Estimated by a model fitted to DFT

4H-SiC, Au on C's site next to Mg on Si's site by ML-predicted HSE06 (remark: shallow levels aren't counted) → position of the +2/+1 level above the VBM 0.11 eV
silicon, nearest-neighbour configuration of interstitial Si and a single Cu interstitial by ML-HSE06 (remark: shallow levels aren't counted) → thermodynamic 0/-1 level above the valence band 0.95 eV
cubic BN, yttrium in place of one boron atom beside substitutional selenium on the nitrogen sublattice by surrogate HSE06 (remark: shallow levels aren't counted) → transition level above valence band (+1/-1) 5.32 eV
diamond (C), Be_i-Cr_i pair by ML-estimated HSE06 (remark: shallow levels aren't counted) → +1/0 charge-state transition energy above the VBM 3.68 eV
HfO2 (space group Pca21), substitutional P on the O site next to C on the Hf sublattice by ML-HSE06 (remark: shallow levels aren't counted) → ε(-3/-5) above the valence band maximum 5.4 eV
bixbyite Y2O3, first-neighbour pair formed by substitutional Ta on the Y site and Ge at a site normally held by Y by ML-estimated HSE06 (remark: shallow levels aren't counted) → ε(0/-1) above the valence band maximum 4.72 eV
monoclinic ZrO2 (space group P21/c), Be_Zr-P_O complex by estimated HSE06 (remark: shallow levels aren't counted) → +1/-3 ionization level above the VBM 3.35 eV
HfSiO4 (space group I41/amd), Sc-on-Si substitution and interstitial Fe on neighbouring sites by surrogate HSE06 (remark: shallow levels aren't counted) → transition level above valence band (+2/+1) 2.07 eV
wurtzite AlN, As-on-N substitution next to the I_N substitutional defect by ML-HSE06 (remark: shallow levels aren't counted) → +4/+3 charge-state transition energy above the VBM 0.03 eV
Hf0.5Zr0.5O2 in hafnia's polar orthorhombic form, with Hf and Zr in alternate (001) planes, H interstitial beside Lu replacing a Hf atom by ML-predicted HSE06 (remark: shallow levels aren't counted) → ε(0/-2) referenced to the valence band edge 4.07 eV
rock-salt MgO, nearest-neighbor pair of tin replacing a magnesium atom and hafnium on the magnesium site by ML-estimated HSE06 (remark: shallow levels aren't counted) → 0/-1 thermodynamic level (from VBM) 6.18 eV
alpha-Al2O3 (space group R-3c), F_O substitutional defect immediately neighbouring one Li atom in an interstitial position by surrogate HSE06 (remark: shallow levels aren't counted) → +2/0 level relative to the VBM 6.6 eV